Surrogate-model predictions

| Compound | Symmetry | Case | Method | Remark | Result |
|---|---|---|---|---|---|
| h-BN | - | nearest-neighbor pair of substitutional Ge on the B sublattice and B substituting for N | surrogate HSE06 | shallow levels aren't counted | ε(+1/0) measured down from the conduction band edge 3.51 eV |
| alpha-quartz SiO2 | - | one F atom in place of a host O atom paired with the K_i defect at nearest-neighbour distance | ML-HSE06 | shallow levels aren't counted | transition level below conduction band (0/-2) 0.31 eV |
| diamond cubic Si | Fd-3m | nearest-neighbor pair of a nickel atom at an interstitial site and a Mn_i interstitial | ML-HSE06 | shallow levels aren't counted | distance of the +2/+1 level below the conduction band 0.84 eV |